None of the values below was calculated or measured; each is a machine-learned estimate of what the named method would yield. Some random noise has been added.

The estimated HSE06 hybrid DFT functional places the E_bind for neutral pair from neutral constituents (energy released on pairing) for the Cr interstitial adjacent to the Cu interstitial in 4H-silicon carbide at about 0.75 eV.
The estimated r2SCAN meta-GGA data give the dopant segregation energy (positive if the dopant prefers the semiconductor interior to every interface site) for a substitutional bismuth atom placed at the Y5Ge3-on-Si (111) interface (remark: an idealized interface) as -2.2 eV.
The value we adopt for the estimated r²SCAN+rVV10 film-substrate work of separation (including relaxation, with the impurity remaining on the surface where it is more stable) of the CoAl (110)/MoB2 (10-14) stack with nitrogen at 0.42 monolayer coverage between the layers (remark: this method has passed no lab check, and failed one on pairs that react) is 2.88 J m-2.
System: Ni (111) on baddeleyite-structured ZrO2 (111) with boron at 13.2 atoms per nm² where the two meet (remark: this method failed a lab check: a work of adhesion's change between two substrates); functional: estimated r²SCAN+rVV10; relaxed work of separation: 1.0 J m-2.
With exchange and correlation described by estimated r2SCAN meta-GGA, the segregation energy (dopant energy at the best interface site minus that inside the semiconductor) for the titanium interstitial at the interface that Ge (110) forms with NbGe2 (CrSi2 type) (remark: an idealized interface) is -2.63 eV.
